Machine-learning estimates, not calculations

ScSi(010) [Cmcm] deposited on LiZnP(110) [F-43m]
functional: ML-estimated r2SCAN+rVV10
remark: this method failed a lab check: work of separation
work of separation per unit area: 1.59 J m⁻²